Values estimated by a neural network for materials that may not exist (not first-principles results):

Sr₃NiTe₂O₉ [P3̄m1]; ML-r2SCAN (remark: probably metallic, and in good metals electrons carry most of the heat); minimum lattice thermal conductivity 1.25 W/(m K)
Zn₂Tl [Fd3̄m]; ML-r2SCAN (remark: probably metallic, and in good metals electrons carry most of the heat); minimum lattice thermal conductivity 0.343 W/(m K)